Task: estimate the ML-r²SCAN with HSE06 band edges result for a Sc₃Si₅ contact on AlN(000-1) (remark: this method failed a lab check).
Answer: n-type barrier height 1.77 eV

Task: estimate the ML-r²SCAN with HSE06 band edges result for Pd3Sn on diamond(001) (remark: this method failed a lab check).
Answer: n-type barrier height 4.38 eV

Task: estimate the ML-r²SCAN with HSE06 band edges result for a VNi₃ contact on AlGaN₂(000-1) (remark: this method failed a lab check).
Answer: n-type barrier height 2.01 eV

Task: estimate the ML-r²SCAN with HSE06 band edges result for a NbRh contact on GaN(10-10) (remark: this method failed a lab check).
Answer: n-type barrier height 0.80 eV

Task: estimate the ML-r²SCAN with HSE06 band edges result for an YZn₁₂ contact on ZnO(10-10) (remark: this method failed a lab check).
Answer: n-type barrier height -0.20 eV

Q: What does ML-r²SCAN with HSE06 band edges give for a Pt₂Ge contact on Si(001), with Li segregation (remark: this method failed a lab check)?
A: The n-type barrier height is 0.59 eV.

Q: What does ML-r²SCAN with HSE06 band edges give for CuTe on ZnO(000-1) (remark: this method failed a lab check)?
A: The n-type barrier height is 1.35 eV.

Q: What does ML-r²SCAN with HSE06 band edges give for a PdCoO₂ contact on AlGaN₂(000-1) (remark: this method failed a lab check)?
A: The n-type barrier height is 2.74 eV.

Q: What does ML-r²SCAN with HSE06 band edges give for Ti2Cu3 on GaP(110) (remark: this method failed a lab check)?
A: The n-type barrier height is 1.13 eV.

Task: estimate the ML-r²SCAN with HSE06 band edges result for a MgGa₂ contact on Si(110), with Zn segregation (remark: this method failed a lab check).
Answer: n-type barrier height 0.59 eV

Task: estimate the ML-r²SCAN with HSE06 band edges result for a La₃In contact on 4H-SiC(0001) (remark: this method failed a lab check).
Answer: n-type barrier height 1.09 eV

Task: estimate the ML-r²SCAN with HSE06 band edges result for a Pt₃Ga contact on H-terminated diamond(001) (remark: this method failed a lab check).
Answer: n-type barrier height 4.91 eV

Task: estimate the ML-r²SCAN with HSE06 band edges result for VSi2 on diamond(001) (remark: this method failed a lab check).
Answer: n-type barrier height 4.13 eV

Task: estimate the ML-r²SCAN with HSE06 band edges result for a MgCu₂ contact on β-Ga₂O₃(100) (remark: this method failed a lab check).
Answer: n-type barrier height 0.21 eV

Task: estimate the ML-r²SCAN with HSE06 band edges result for an Er₅Si₃ contact on β-Ga₂O₃(100) (remark: this method failed a lab check; 4f levels left out).
Answer: n-type barrier height 0.02 eV

Task: estimate the ML-r²SCAN with HSE06 band edges result for a Pd contact on AlN(0001) (remark: this method failed a lab check).
Answer: n-type barrier height 3.13 eV

Task: estimate the ML-r²SCAN with HSE06 band edges result for a Fe₂B contact on Si(001) (remark: this method failed a lab check).
Answer: n-type barrier height 0.51 eV

Task: estimate the ML-r²SCAN with HSE06 band edges result for RuB2 on GaN(0001) (remark: this method failed a lab check).
Answer: n-type barrier height 1.14 eV

Task: estimate the ML-r²SCAN with HSE06 band edges result for a V₃Pt contact on Ge(001) (remark: this method failed a lab check).
Answer: n-type barrier height 0.58 eV

Task: estimate the ML-r²SCAN with HSE06 band edges result for a CuAl contact on 4H-SiC(000-1) (remark: this method failed a lab check).
Answer: n-type barrier height 2.50 eV

Q: What does ML-r²SCAN with HSE06 band edges give for a Sc₃In contact on Si(110), with In segregation (remark: this method failed a lab check)?
A: The n-type barrier height is 0.31 eV.

Q: What does ML-r²SCAN with HSE06 band edges give for a BaSi₆ contact on Ga₂AsP(001) (remark: this method failed a lab check)?
A: The n-type barrier height is 1.13 eV.

Q: What does ML-r²SCAN with HSE06 band edges give for a V₃B₂ contact on GaAs(001) (remark: this method failed a lab check)?
A: The n-type barrier height is 0.59 eV.

Q: What does ML-r²SCAN with HSE06 band edges give for a Ti₂Pd contact on SiGe(110) (remark: this method failed a lab check)?
A: The n-type barrier height is 0.55 eV.